Estimated by a model fitted to DFT

Formula, Functional, Remark, Work of separation [J/m²]
Ir(111) on a β-gallia-type Ga2O3(100) substrate, ML-r²SCAN+rVV10, this method failed a lab check: a work of adhesion's change between two substrates, 0.9